crystal	space group	method	Drude plasma energy ħΩ_p [eV]
orthorhombic ScFeGa2	#62	ML-r2SCAN meta-GGA	1.74